Values estimated by a neural network for materials that may not exist

With ML-r2SCAN, we obtain for the (041) surface of SrPt4Al2 in Cmmm a surface energy per unit area of 1.34 J m⁻².
With ML-r²SCAN+rVV10, we obtain for monolayer PdSe2 on Ir(110) an unrelaxed W_sep of 3.27 J m⁻².